Learned estimates of DFT results for materials that may not exist:

When BaB2Te4 [R-3m, no. 166] is calculated with ML-r²SCAN+rVV10, the electron density of states mass is 1.4 m_e.
We ran ML-r²SCAN+rVV10 on HgBS2 [C2/c, no. 15] and found that its electron density of states mass is 1.1 m_e.
We ran ML-r²SCAN+rVV10 on SbCl4F [I4/m, no. 87] and found that its electron density of states mass is 0.8 m_e.
We ran ML-r2SCAN on Fr2PtO2 [P-1] and found that its electron density of states mass is 10 m_e.
When CuNpSe2 [R-3m, no. 166] is calculated with ML-r2SCAN, the electron density of states mass is 1.5 m_e.
We ran ML-r2SCAN on Fr3GaF6 [Fm-3m, no. 225] and found that its electron density of states mass is 0.4 m_e.
We ran ML-r²SCAN+rVV10 on sodium hexachlorostannate [I4/m, no. 87] and found that its electron density of states mass is 0.9 m_e.
When Cs6NpO6 [R-3] is calculated with ML-r2SCAN, the electron density of states mass is 2.6 m_e.
When Sn2NiMo2F14 [C2/c, no. 15] is calculated with ML-r²SCAN+U, the electron density of states mass is 12 m_e.
When KNaWF6 [Pc, no. 7] is calculated with ML-r2SCAN, the electron density of states mass is 18 m_e.
We ran ML-r²SCAN+U on Sc3Re2Ni3WO22 [C2/m] and found that its electron density of states mass is 6 m_e.
We ran ML-r2SCAN on MgBeO2 [R-3m] and found that its electron density of states mass is 0.4 m_e.
When Zn3Ga2Cr12Se24 [I-4m2, no. 119] is calculated with ML-r2SCAN, the electron density of states mass is 0.26 m_e.
When Rb5AgAs2 [R-3m, no. 166] is calculated with ML-r²SCAN+rVV10, the electron density of states mass is 0.22 m_e.
We ran ML-r²SCAN+rVV10 on Cs3Tl3Si2PoS9 [C2/m, no. 12] and found that its electron density of states mass is 1.6 m_e.
We ran ML-r²SCAN+U+rVV10 on Ti2Mn3Tl4I2Br12 [P212121, no. 19] and found that its electron density of states mass is 8 m_e.